* intermetallic ScRuGa₂ (#139): ML-r2SCAN stiffness coefficient c13 93 GPa
* intermetallic La₆AuZn (#139): ML-r2SCAN reflectivity (450 nm) 65.3 %
* intermetallic YNiAg (#74): ML-r2SCAN colour parameter L* 81.5
* ScNiCrO5 (P-1): ML-r2SCAN+U shifted to the HSE06 gap n at 589 nm 2.64